Neither calculated nor measured, every value below is a machine-learned model's estimate of what the named method would find. Some random noise has been added.

What does estimated HSE06 give for the binding energy of the complex for neutral pair from neutral constituents (positive means attraction) of a defect pair of Ga substituting for B and H in an interstitial position in hexagonal boron nitride? 1.6 eV.
For a complex of Ru substituting for La and a Mo interstitial in rhombohedral LaAlO3, we find the estimated HSE06 association energy (energy released on pairing) for neutral pair from neutral constituents to be 6.0 eV.
This section concerns Bi replacing Zn adjacent to Ni replacing Zn (BiZn–NiZn) in zinc(II) selenide, whose association energy (neutral pair from neutral constituents, > 0 is attractive) in estimated HSE06 is about 1.1 eV.
The complex binding energy (positive if bound) for neutral pair from neutral constituents that estimated HSE06 assigns to a pair made of zirconium substituting for gallium and a tungsten interstitial defect in beta-Ga2O3 is 0.17 eV.
Property: Eb (neutral defects, positive if bound); system: the arsenic-titanium pair (As_O–Ti_Zr) in monoclinic zirconia; estimated HSE06 value: about 0.2 eV.
What does estimated HSE06 give for the complex binding energy (neutral defects, positive = bound) of a nearest-neighbor Cl_O–P_Cu pair in cuprite Cu2O? about 0.9 eV.
In estimated HSE06, the complex binding energy (neutral pair from neutral constituents, positive = bound) associated with the Au_Al-Ag_i associate in theta-Al2O3 is 4.98 eV.
Result for a H atom occupying an O lattice site neighboring a vanadium atom occupying a Be lattice site in bromellite (BeO), estimated HSE06 level, pairing energy for neutral defects (energy released on pairing): 3.7 eV.
